Q: What does ML-r2SCAN+rVV10 give for the scheelite-structured PbWO4 (101)–TiN (001) interface (remark: this method failed a lab check)?
A: The work of separation is 0.7 J/m².

Q: What does ML-r2SCAN+rVV10 give for a cubic RbCl (110)/rhombohedral Ge4As2Te7 (0001) junction (remark: this method failed a lab check)?
A: The work of separation is 0.2 J/m².

Task: estimate the ML-r2SCAN+rVV10 result for bilayer Mg2Ga2Se5 (remark: this method failed a lab check).
Answer: work of separation 0.25 J/m²

Q: What does ML-HSE06 give for tetragonal Fe12H36Cl2N4Ir [I-42m, no. 121]?
A: The estimated band gap is 0.5 eV.

Task: estimate the ML-r2SCAN+rVV10 result for the C (0001) (graphite type)–Pt (001) interface (remark: this method failed a lab check).
Answer: work of separation 0.6 J/m²

Task: estimate the ML-r2SCAN+rVV10 with HSE06 band edges result for orthorhombic SrBi2Ta2O9 (100) contacted by cubic TiN (100) (remark: this method failed a lab check).
Answer: electron barrier 0.6 eV

Q: What does ML-r2SCAN+rVV10 with HSE06 band edges give for I4/mcm CuAl2(211) on R-3m NaInS2(10-14) (remark: this method failed a lab check)?
A: The electron barrier is 0.3 eV.

Q: What does ML-r2SCAN give for orthorhombic HoRhSb [Pnma, no. 62]?
A: The shear modulus is 50 GPa.

Task: estimate the ML-HSE06, on the structure from r2SCAN result for tetragonal BeCdHgO3 [P-4m2, no. 115].
Answer: electronic permittivity in HSE06 4.9

Task: estimate the ML-HSE06 result for a H(i) center in tetragonal Cs2MgSnTe4 [I-42m, no. 121] (remark: further charges may be stable).
Answer: transition level above valence band (+1/0) 1.3 eV

Q: What does ML-r2SCAN give for the (116) surface of CaBeBi2 [I4/mmm]?
A: The surface energy is 0.5 J/m².

Task: estimate the ML-r2SCAN result for the (100) surface of monoclinic AgNbO3 [C2/c, no. 15].
Answer: ionization energy 5.9 eV